* film of P4/nmm ZrS (001) on F-43m ZnSe (100): ML-r2SCAN+rVV10 (remark: this method failed a lab check) work of separation per unit area 0.58 J/m²